Rough figures, taken from calculations and perturbed at random

Calculations on yttrium replacing an aluminum atom beside germanium on the aluminum site in α-Al2O3 with approximate HSE06 yield an energy of the +1/-1 transition below the conduction band bottom of 2.7 eV. Calculations on a nearest-neighbor pair of a missing Ca atom and substitutional La on the Ca sublattice in fluorite CaF2 with approximate HSE06 (remark: the host may rearrange around La_Ca–v_Ca(+2); a lower state of La_Ca–v_Ca(+2) may be missing; the host may rearrange around La_Ca–v_Ca(+1)) yield a charge transition level (+2/+1) below the conduction band minimum of 9.09 eV.